Values estimated by a neural network for known or invented materials (not simulated directly):

tetragonal Ca5 P1 Si2 [No. 140] | ML-r²SCAN | rigidity modulus 35.4 GPa
orthorhombic Mo4 Ta2 Y1 Zr1 [No. 44] | ML-r²SCAN | rigidity modulus 57 GPa
BaSr3Ga4As4O4 [Cm] | ML-r²SCAN, averaged at 300 K, over all directions | average hole effective mass 0.55 mₑ
triclinic Ag6 O8 Te1 [No. 2] | ML-r²SCAN+rVV10 | estimated band gap 0.15 eV
hexagonal potassium fluoride (KF) [No. 194] | ML-r²SCAN | r2SCAN high-frequency relative permittivity 1.92
trigonal Au1 B4 Li8 O4 Pr1 [No. 164] | ML-r²SCAN | formation energy per atom -1.47 eV/atom
tetragonal As1 Ba1 Ge1 Rh2 [No. 107] | ML-r²SCAN | rigidity modulus 42.0 GPa
orthorhombic Cs1 F5 Mn1 Pd1 [No. 74] | ML-r²SCAN+U and HSE06 | optical dielectric constant 2.70
tetragonal B1 Ca1 N3 Sr2 [No. 123], C replacing N, growth conditions giving the lowest defect formation energy | ML-r²SCAN with HSE06 band edges (remark: further charges may be stable) | formation energy (E_F = E_g/2) 1.16 eV
B in Ir at 900 K | ML-r²SCAN | intergranular segregation free energy -1.59 eV
tetragonal C8 Ge1 [No. 141], neutral missing C atom, C-rich conditions | ML-r²SCAN | formation energy E_f 2.45 eV
film of HfGe2 on AlGaSb2(110) | ML-r²SCAN | interface energy E_int 0.79 J/m2
monoclinic Bi1 Cu1 S3 Sr1 [No. 11], temperature: 300 | ML-r²SCAN | r2SCAN-BTE orientationally averaged lattice thermal conductivity at 300 K in the isotopically pure limit 1.30 W m⁻¹ K⁻¹
monoclinic Bi5 Fr1 S8 [No. 12] | ML-HSE | optical dielectric constant 9.2
KW8 [P6/mmm] | ML-r²SCAN+rVV10 | formation energy per atom 0.26 eV/atom
hexagonal Mn5 Si1 [No. 189] | ML-r²SCAN | rigidity modulus 65 GPa